ML-DFT-r2SCAN predicts that Cu2As2O7 (C2/m) has a formation energy of -1.09 eV per atom.

ML-r2SCAN+rVV10 gives silicon germanium oxynitride glass (Ge/(Si+Ge) = 0.25, N/(N+O) = 0.28) (remark: a learned potential made the glass) a formation energy per atom of -2.07 eV per atom.